Estimated by a model fitted to DFT

1. P-3m1 MgO2H2(0001) covered by Cmcm YGe3(021): ML-predicted r2SCAN+rVV10 (remark: this method failed a lab check: work of separation) work per unit area to separate the interface into two free surfaces 0.38 J/m2